# Neural-network predictions for known or invented materials

A dilute Se solute in Sn [Fd-3m] was studied in ML-DFT (r2SCAN), where its solution energy E_sol (elemental solute reference) equals -0.07 eV.

Within ML-r2SCAN+D3, amorphous Ge₀.₄₄Te₀.₁₁Se₀.₃₃S₀.₁₂ (remark: a learned potential made the glass) is found to have an estimated Eg (without band tails) of 1.43 eV.

Cu₃Na₄RbF₁₂ [Im-3] was studied in ML-hybrid DFT (HSE06), where its estimated band gap Eg equals 0.00 eV.

amorphous SiTiOxNy (Si:Ti = 62:38, O:N = 80:20) was studied in ML-DFT (r2SCAN) (remark: a learned potential made the glass), where its estimated band gap including tail states equals 2.16 eV.

Within ML-HSE06 + spin-orbit coupling, InP/Zn0.0625Cd0.9375S0.9375Se0.0625 on InP(110) (remark: this method failed a lab check) is found to have a valence band offset ΔEv (positive if lower in Zn₀.₀₆₂₅Cd₀.₉₃₇₅S₀.₉₃₇₅Se₀.₀₆₂₅) of 0.86 eV.

CsAu(SO4)2 [Pn-3] was studied in ML-DFT (r2SCAN), where its G-modulus equals 12.7 GPa.

MnRh₂Sb [I4/mmm] was studied in ML-DFT-PBEsol, where its ρ(300 K) equals 12.8 μΩ cm.

Within ML-r2SCAN with HSE06's shift, amorphous Y79Ni21 oxide (remark: a learned potential made the glass; this method failed a lab check) is found to have an estimated optical gap E_opt from Tauc extrapolation of 4.35 eV.

amorphous Ge₀.₆Te₀.₁₈Se₀.₂₂ was studied in an ML model of a learned potential, where its specific mass equals 4.95 g/cc.

Within ML-DFT (r2SCAN), LiGeF₅ [C2/c] is found to have an effective mass of electrons of 0.79 m_0.

The (110) surface of Y10Ga3Ge13 [Fm-3m] was studied in ML-DFT (r2SCAN), where its F adsorption energy (r2SCAN) equals -2.88 eV.

Within ML-DFT (r2SCAN), MgSb [Pbca] is found to have a static relative permittivity of 15.8.

Within ML-r2SCAN on a learned potential's paths, In hopping between interstitial positions in In₃Eu [Pm-3m] (path: the easiest) is found to have a barrier height for migration of 0.15 eV.

Within ML-DFT (r2SCAN), Na₂Si₃P₃ [C2/m] is found to have an estimated band gap Eg of 1.58 eV.

Within ML-r2SCAN+rVV10, CuZn (110) deposited on HfSiO₄ (101) (zircon structure) (remark: this method failed a lab check) is found to have an interfacial cleavage energy of 1.11 J m⁻².

Within ML-r2SCAN+rVV10, Ni (001) deposited on ZrO2-terminated BaZrO₃ (001) (cubic perovskite structure) (remark: this method failed a lab check) is found to have an interfacial cleavage energy of 1.65 J m⁻².